Calculated results with some random noise added

approximate HSE06 run on wurtzite GaN, Sn at a Ga site beside Cd in place of one Ga atom finished: +1/0 ionization level above the VBM = -0.29 eV
approximate r2SCAN run on HfSiO4 in I41/amd, interstitial hydrogen diffusion, zircon-type, charge -1 finished: migration barrier (in all three dimensions) = 0.35 eV
approximate HSE06 run on α-Al2O3, nearest-neighbor pair of Zn substituting for Al and Cl substituting for O (remark: at or just beyond a band edge in HSE06) finished: position of the 0/-2 level above the VBM = 7.81 eV
approximate HSE06 run on monoclinic HfO2, first-neighbour pair formed by a single La atom replacing Hf and one Al atom in place of a host Hf atom (remark: the host may rearrange around Al_Hf–La_Hf(0)) finished: charge-neutral pair binding energy = 2.01 eV
approximate HSE06 run on c-Si, Sb_Si-Sb_Si pair finished: binding energy of the neutral pair = 0.23 eV
approximate HSE06 run on monoclinic ZrO2, nearest-neighbor pair of a H atom at an interstitial site and Ta at a Zr site finished: transition level above valence band (0/-1) = 4.97 eV
approximate HSE06 run on hexagonal La2O3, complex of a fluorine atom occupying an oxygen site and strontium replacing a lanthanum atom finished: 0/-2 transition level relative to the CBM (downward) = -0.63 eV
approximate HSE06 run on 4H-SiC, As on the Si site next to a F_C substitution finished: binding energy of the complex formed via As_Si(+1) + F_C(0) → As_Si–F_C(+1) = 2.33 eV
approximate HSE06 run on β-Ga2O3, complex of a single Hf atom replacing Ga and Sn at a site normally held by Ga at nearest-neighbour separation (remark: at or just beyond a band edge in HSE06) finished: transition level below conduction band (+2/0) = -0.35 eV
approximate HSE06 run on 2H-AlN, 1NN complex of the Zr-on-Al substitution with Be at a site normally held by Al finished: energy lowering upon pairing, Be_Al(0) + Zr_Al(+1) → Be_Al–Zr_Al(+1) = 0.51 eV
approximate HSE06 run on InGaZnO4 in P2/m, complex of Ga on the Zn site and a missing O atom, an ordered alloy finished: fixed-charge binding energy for Ga_Zn(+1) + v_O(+2) → Ga_Zn–v_O(+3) = -0.83 eV
approximate HSE06 run on bixbyite In2O3, single F atom replacing O directly beside the In monovacancy finished: neutral binding energy = 1.62 eV
approximate HSE06 run on hexagonal BN, extra H atom between lattice sites with a single B vacancy as its nearest neighbour (remark: v_B can rearrange into a lower defect) finished: stabilization energy of the pair in v_B(-1) + H_i(-1) → v_B–H_i(-2) = 4.24 eV
approximate HSE06 run on HfZrO4 in Pc, Ta_Hf-Y_Zr pair, an ordered alloy finished: energy released by the reaction Ta_Hf(+1) + Y_Zr(-1) → Ta_Hf–Y_Zr(0) = 0.22 eV
approximate HSE06 run on tetragonal rutile SnO2, F_O-V_Sn complex (remark: the host may rearrange around F_O–v_Sn(0); F_O–v_Sn can rearrange into a lower defect) finished: transition level above valence band (0/-2) = 1.65 eV
approximate HSE06 run on beta-Si3N4, V_N vacancy paired with interstitial hydrogen (remark: the host may rearrange around v_N–H_i(0)) finished: binding energy for all-neutral constituents = 3.65 eV
approximate HSE06 run on α-quartz SiO2 in P3221, N at a site normally held by O adjacent to the Na_i defect finished: binding energy (positive if they attract) (N_O(0) + Na_i(+1) → N_O–Na_i(+1)) = 0.18 eV
approximate HSE06 run on sinoite (Si2N2O), F on O's site next to P on Si's site (remark: the host may rearrange around F_O(0)) finished: E_B (neutral) = 4.13 eV
approximate HSE06 run on zinc-blende ZnSe in F-43m, empty Se lattice site as a nearest neighbour of the Al-on-Zn substitution finished: binding energy with the Fermi level at the valence band's top = -1.07 eV
approximate HSE06 run on zinc-blende CdTe in F-43m, vacancy on the Cd sublattice immediately neighbouring a single In atom replacing Cd finished: binding energy associated with In_Cd(+1) + v_Cd(0) → In_Cd–v_Cd(+1) = 0.15 eV
approximate HSE06 run on MgO in Fm-3m, H interstitial immediately neighbouring H at an interstitial site finished: stabilization energy of the pair in H_i(-1) + H_i(+1) → H_i–H_i(0) = 2.59 eV
approximate r2SCAN run on rock-salt TiN, W_Ti bound to a nearest-neighbour Ti vacancy finished: diffusion barrier (in all three dimensions) = 4.36 eV
approximate HSE06 run on WS2 in P63/mmc, Ti on interstitial sites in charge state +2, bulk 2H, unpaired electrons: 2 (remark: r2SCAN's barrier changed by -0.15 eV from the smaller supercell to the larger, so it may not be converged in the cell's size) finished: migration barrier (within the (0 0 1) plane) = 0.95 eV
approximate HSE06 run on cubic InP in F-43m, S occupying one P site and Zn at a site normally held by In side by side finished: complex binding energy, S_P(+1) + Zn_In(-1) → S_P–Zn_In(0) = 0.11 eV
approximate HSE06 run on bulk 2H-WSe2, Re substituting for W beside a P atom occupying a Se site (remark: the donor level of Re_W is probably too deep) finished: binding energy (positive if they attract) (between neutral defects) = 1.59 eV
approximate HSE06 run on C in Fd-3m, B_C-N_C pair finished: transition level above valence band (0/-1) = 4.96 eV
approximate r2SCAN run on ZnO, vacancy-mediated Ga_Zn (V_Zn partner) [-1], wurtzite finished: diffusion barrier (within the (0 0 1) plane) = 0.88 eV
approximate r2SCAN run on YF3 in Pnma, migration of interstitial palladium, orthorhombic, charge 0 finished: long-range migration barrier (along [0 1 0]) = 0.95 eV
approximate HSE06 run on rhombohedral LaAlO3, Mg_Al-N_O complex finished: transition level above valence band (+3/+2) = 1.03 eV
approximate HSE06 run on zinc-blende GaP in F-43m, single H interstitial next to Cd at a site normally held by Ga finished: E(0/-2) − E_VBM = 2.03 eV
approximate HSE06 run on germanium, Si(i) in charge state 0 finished: long-range migration barrier (in all three dimensions) = 0.83 eV